Values estimated by a neural network for known or invented materials:

Cu3Au8Ga2 (P2/m)
functional: ML-r2SCAN
width of hyperbolic range: 0.000 eV

HgTa2In10 (Fmmm)
functional: ML-r2SCAN
width of hyperbolic range: 0.000 eV

Nb15Si8P6Ir (P63/mmc)
functional: ML-r2SCAN
width of hyperbolic range: 0.000 eV

Sc2Au3As (P21/c)
functional: ML-r2SCAN
width of hyperbolic range: 0.000 eV